Surrogate-model predictions

wurtzite ZnO, substitutional Al on the Zn sublattice paired with interstitial Li / surrogate HSE06 / energy released by the reaction Al_Zn(+1) + Li_i(+1) → Al_Zn–Li_i(+2) -0.59 eV
HfSiO4 (I41/amd), Ni interstitial beside As at a Si site / ML-estimated HSE06 / binding energy (positive if they attract) (As_Si(+1) + Ni_i(0) → As_Si–Ni_i(+1)) 0.55 eV
2H-WSe2, Zn substituting for W directly beside N at a site normally held by Se / estimated HSE06 / binding energy of the -2 complex -0.15 eV
crystalline InGaZnO4, with Ga and Zn ordered in rows, B on Zn's site next to a vacancy of O / estimated HSE06 / binding energy when E_F lies at the valence band's top 0.16 eV
HfO2, In interstitial in charge state +1, polar orthorhombic / ML-estimated HSE06 / migration barrier 1.78 eV
InP (F-43m), interstitial He [0], zinc-blende / ML-predicted HSE06 / long-range migration barrier 0.79 eV
hexagonal La2O3, Al atom occupying a La site next to a Si atom occupying an O site / ML-HSE06 / defect-pair binding energy for Al_La(0) + Si_O(-2) → Al_La–Si_O(-2) 1.2 eV
monoclinic ZrO2 (P21/c), extra, interstitial O atom beside Sc on the Zr site / ML-estimated HSE06 (remark: shallow levels aren't counted) / location of ε(+1/0) above the valence band edge 1.28 eV
quartz (SiO2) (P3221), Cu-on-Si substitution paired with the O monovacancy at nearest-neighbour distance / ML-HSE06 / binding energy (positive if they attract) (Cu_Si(-1) + v_O(0) → Cu_Si–v_O(-1)) 4.54 eV
TaN, K(N) diffusing via V(N), WC-type / ML-r2SCAN / hopping barrier for long-range diffusion 4.18 eV
rutile SnO2, Ta_Sn-Ti_Sn complex / estimated HSE06 / binding energy (positive if they attract) (Ta_Sn(+1) + Ti_Sn(+1) → Ta_Sn–Ti_Sn(+2)) -0.11 eV
HfZrO4 (Pc), interstitial O and a single Ag atom replacing Hf on neighbouring sites, an ordered alloy / surrogate HSE06 (remark: shallow levels aren't counted) / transition level above valence band (0/-1) 1.15 eV